Estimated by a model fitted to DFT

According to estimated HSE06, substitutional Cl on the C site adjacent to substitutional Ti on the Si site (Cl_C–Ti_Si) in 4H-SiC [P6₃mc] (remark: shallow levels aren't counted) has a charge-state transition level (2+/+) referenced to the VBM of 2.09 eV.